At the ML-r²SCAN level, SrV₃O₇ (space group Pnma) shows a predicted band gap of 1.72 eV.